Estimated by a model fitted to DFT

Calculations on the As–Cr complex (As_Hf–Cr_i) in monoclinic HfO2 (P21/c) with surrogate HSE (remark: shallow levels aren't counted) yield a (-/0) charge transition level above the VBM of 3.89 eV.
With ML-HSE, we obtain for a vanadium-for-Si substitution paired with a Li interstitial in 4H-SiC a binding energy for (vanadium_Si–Li_i)^{2+} formed from vanadium_Si^{+} + Li_i^{+} (positive if bound) of 0.08 eV.
Calculations on the As–Cu complex (As_O–Cu_i) in α-Al2O3 (R-3c) with ML-HSE (remark: shallow levels aren't counted) yield a (2+/3+) charge transition level above the VBM of 1.66 eV.